{"compound": "monoclinic KAgLaBr5", "space_group": "No. 15", "method": "ML-r2SCAN+rVV10", "formation energy [eV/atom]": -1.69}
{"compound": "hexagonal LaPtRh3Au", "space_group": "No. 191", "method": "ML-DFT-r2SCAN", "plasma frequency [eV]": 4.20}
{"compound": "monolayer α-In2Se3 (tetrahedral In down) in contact with Al (110)", "method": "ML-r2SCAN+rVV10 with HSE06 band edges", "remark": "this method failed a lab check", "electron barrier [eV]": 0.15}
{"compound": "monoclinic Rb3Sr2PaS6", "space_group": "No. 12", "method": "ML-r2SCAN+rVV10", "formation energy [eV/atom]": -2.02}
{"compound": "triclinic NaCa6Si4PdRh4", "space_group": "No. 1", "method": "ML-DFT-r2SCAN", "formation energy [eV/atom]": -0.72}
{"compound": "Ta2Ni–O-terminated diamond (100) interface", "method": "ML-r2SCAN with HSE06 band edges", "remark": "this method failed a lab check", "electron barrier [eV]": 3.00}
{"compound": "monoclinic bismuth trisulfide", "space_group": "No. 12", "method": "ML-DFT-HSE06", "electronic permittivity": 10.5}
{"compound": "tetragonal LiCo2F6", "space_group": "No. 102", "system": "(1 1 0) slab, from the bulk band edges", "method": "ML-r2SCAN+U", "ionization energy [eV]": 7.94}
{"compound": "orthorhombic Mg2Ga2O5", "space_group": "No. 51", "method": "ML-r2SCANh", "estimated band gap [eV]": 3.86}
{"compound": "amorphous Al0.74La0.26O0.689N0.541", "method": "ML-r2SCAN+rVV10", "remark": "a learned potential made the glass", "Young's modulus [GPa]": 134}
{"compound": "Zn14Cu16Ni3Au2", "space_group": "I4/mmm", "system": "(110) surface", "method": "an ML model of the study of adsorption in HSE06 (starting from r2SCAN's structures)", "adsorption energy of OH by HSE06 [eV]": -0.06}
{"compound": "V3Ni2AgN4F20", "space_group": "P3", "method": "ML-r2SCAN+rVV10", "estimated band gap [eV]": 1.00}
{"compound": "interface of GaAs0.25Sb0.75 with Zn0.3125Mg0.6875Se, (001) orientation, at the in-plane lattice constant of InP", "method": "ML-HSE06 + spin-orbit coupling", "remark": "this method failed a lab check", "electron barrier from the first layer into the second [eV]": 0.18}
{"compound": "monolayer WSi2N4 in contact with Rh (110)", "method": "ML-r2SCAN+rVV10 with HSE06 band edges", "remark": "this method failed a lab check", "electron barrier [eV]": 0.72}
{"compound": "SiO2/NbSn interface", "method": "ML-DFT-r2SCAN", "remark": "a learned potential made the glass; this method failed a lab check", "effective work function [eV]": 4.45}
{"compound": "amorphous 55Al2O3-29.5SrO-15.5SiO2 (mol%)", "method": "ML-r2SCAN+rVV10", "remark": "a learned potential made the glass", "density [g/cm³]": 3.26}
{"compound": "tetragonal K4SrTe3", "space_group": "No. 140", "system": "(0 0 1) slab", "method": "ML-DFT-r2SCAN", "ionization energy [eV]": 3.87}
{"compound": "orthorhombic CoRu5Ga6", "space_group": "No. 71", "method": "ML-DFT-r2SCAN", "formation energy [eV/atom]": -0.32}
{"compound": "orthorhombic ThZn5Mg", "space_group": "No. 62", "system": "(0 1 1) slab", "method": "ML-DFT-r2SCAN", "adsorption energy of H2O by r2SCAN [eV]": -0.86}
{"compound": "amorphous Ge24Sb17Si6Bi53", "method": "ML-DFT-r2SCAN", "remark": "a learned potential made the glass", "static dielectric constant": 33.3}
{"compound": "interface of Al0.875Ga0.125As0.5625P0.4375 with In0.5Al0.5P, (110) orientation, at the in-plane lattice constant of Ge", "method": "ML-HSE06 + spin-orbit coupling", "remark": "this method failed a lab check", "hole barrier from the first layer into the second [eV]": 0.12}
{"compound": "AgCo2S4", "space_group": "P2/m", "method": "ML-DFT-HSE06", "estimated band gap [eV]": 0.00}
{"compound": "ScWZn6", "space_group": "P4/mmm", "method": "ML-DFT-r2SCAN", "shear modulus [GPa]": 55}
{"compound": "amorphous Si93N7 (density 2.399 g/cm³)", "method": "ML-r2SCAN+rVV10", "remark": "a learned potential made the glass", "Young's modulus [GPa]": 123}